Estimates from a network trained on simulations for known or invented materials (not first-principles results):

[ML-r2SCAN+rVV10] SrY4Mg10V3S20 in P1: effective mass (holes) = 17.7 m₀
[ML-HSE06 + spin-orbit coupling] GaSb/MgSe on InP(001) (remark: this method failed a lab check): conduction band offset ΔE_c (positive if lower in the first layer) = 0.08 eV